A machine-learned model estimated all of the following values to approximate the stated functional; they are not calculations or measurements. Some random noise has been added.

In the case of a layer of Pt3Sn(111) on a substrate of fluorite-type CaF2(111) with a sheet density of 7.9e14 chlorine atoms per cm² sandwiched between them (remark: this method failed a lab check: a work of adhesion's change between two substrates), the interfacial work of separation from ML-estimated r2SCAN+rVV10 is 0.28 J/m^2.
For Sb(0001) on B-terminated aluminium diboride-type ScB2(11-21) with 5.7 atoms/nm² of zirconium between them (remark: this method has passed no lab check, and failed one on pairs that react), ML-estimated r2SCAN+rVV10 gives the film-substrate work of separation (including relaxation, with the impurity remaining on the surface where it is more stable) as 2.2 J/m^2.
Next is Ag(111) bonded to rock salt-type SrO(001) with 8.3 atoms/nm² of chlorine in between (remark: this method failed a lab check: a work of adhesion's change between two substrates), where ML-estimated r2SCAN+rVV10 puts the relaxed adhesion energy (work per area to split the interface, minimized over which surface keeps the impurity) at 0.97 J/m^2.
Next is W(110) bonded to SrO-terminated cubic perovskite-type SrTiO3(001) with nitrogen at an areal density of 11.5 nm^-2 in between (remark: not checked against measurements), where ML-estimated r²SCAN puts the relaxed separation work (lower of the values for leaving the impurity on the film or on the substrate) at 1.2 J/m^2.
ML-estimated r2SCAN+rVV10 puts the separation energy per unit area (after relaxation, impurity kept on the side that minimizes the energy) for Cu(001)/FeSi-type CoSi(110) with nitrogen at an areal density of 5.5 nm^-2 between film and substrate (remark: this method has passed no lab check, and failed one on pairs that react) at 2.40 J/m^2.
